Task: estimate the ML-r2SCAN+rVV10 with HSE06 band edges result for Pbam Ru5Si3(010) on P4/nmm LaCuOSe(101) (remark: this method failed a lab check).
Answer: n-type Schottky barrier height 1.66 eV

Q: What does ML-r2SCAN+rVV10 with HSE06 band edges give for ZrSiS/α-In2Se3 monolayer (tetrahedral In down) (remark: this method failed a lab check)?
A: The n-type Schottky barrier height is 0.77 eV.

Task: estimate the ML-r2SCAN with HSE06 band edges result for V2H on H-terminated diamond(111) (remark: this method failed a lab check).
Answer: n-type Schottky barrier height 4.70 eV

Task: estimate the ML-r2SCAN result for monoclinic LaSi2NiPd2 (Pm).
Answer: G 49.1 GPa

Task: estimate the ML-r2SCAN result for a CuGa2 contact on AlGaAs2 (110).
Answer: specific interface energy γ_i 0.79 J/m^2

Q: What does ML-r2SCAN give for tetragonal CaSO4 (I-4)?
A: The enthalpy of formation is -2.25 eV per atom.

Q: What does ML-r2SCAN give for a GdSi2 contact on 3C-SiC (110)?
A: The specific interface energy γ_i is 1.83 J/m^2.

Q: What does ML-r2SCAN+rVV10 give for the V_Ge⁰ defect in trigonal GeSiTe3 (P-31m) (Ge-rich limit)?
A: The E_form is 1.38 eV.

Task: estimate the ML-HSE06 result for the Gd_Zn defect in rhombohedral ordered ZnTe0.5Se0.5 (R3m) (remark: further charges may be stable; 4f levels left out).
Answer: (+/0) level relative to the valence band maximum 1.52 eV

Task: estimate the ML-r2SCAN result for a rhombohedral Dy3CrO6(21-31) slab (R-3) (remark: 4f levels left out).
Answer: ionization potential (IP) 4.18 eV

Task: estimate the ML-r2SCAN result for a dilute V dopant in cubic Ti (Im-3m).
Answer: solution energy relative to the elemental solute 0.28 eV

Q: What does ML-r2SCAN+rVV10 give for Cd3GaSbSe2S (Pmm2)?
A: The effective mass of a hole (m*_h) is 0.37 m_e.